Estimates for ideal, clean interfaces

Calculations on a Cmcm TiSi2 (010)/Fm-3m ThN (100) junction with ML-predicted r2SCAN+rVV10 yield a work of separation of 3.58 J/m². Calculations on a R3m NiS (02-21)/R3m BaTiO3 (11-20) junction with ML-predicted r2SCAN+rVV10 (remark: this method failed a lab check: work of separation) yield a work of separation of 0.87 J/m².